Approximate values from a learned model (not calculations).

Calculations on a (01-1) slab of Zn2Bi2O5 [P-1] with ML-r2SCAN+U yield a predicted gap at face of 2.79 eV.

With ML-r2SCAN+U, we obtain for the (0001) surface of YAlW2O8 [P-3m1] a predicted gap at face of 1.54 eV.

Calculations on a (0001) slab of Ca5Ta4O15 [P-3m1] with ML-DFT-r2SCAN yield a predicted gap at face of 3.62 eV.

Calculations on a (110) slab of ZrAsN3 [C2/c] with ML-DFT-r2SCAN yield a predicted gap at face of 2.08 eV.

With ML-r2SCAN+rVV10, we obtain for a (11-2) slab of silicon(IV) selenide [C2/m] a predicted gap at face of 1.91 eV.

Calculations on a (01-2) slab of Mg3CdS2O6 [P-1] with ML-DFT-r2SCAN yield a predicted gap at face of 2.87 eV.

With ML-DFT-r2SCAN, we obtain for the (0001) surface of YF3 [P-3c1] a predicted gap at face of 7.43 eV.

Calculations on a (001) slab of Y2Ge3O9 [C2/m] with ML-DFT-r2SCAN yield a predicted gap at face of 3.77 eV.

Calculations on a (001) slab of strontium manganese trioxide [Pnma] with ML-r2SCAN+U yield a predicted gap at face of 1.33 eV.

Calculations on the (100) surface of Zn2GeP4 [Pnma] with ML-DFT-r2SCAN yield a predicted gap at face of 0.49 eV.

Calculations on a (10-11) slab of K3Bi2ScS6 [P-3m1] with ML-r2SCAN+rVV10 yield a predicted gap at face of 1.89 eV.

With ML-DFT-r2SCAN, we obtain for a (10-1) slab of Y6IrO12 [C2/m] a predicted gap at face of 0.67 eV.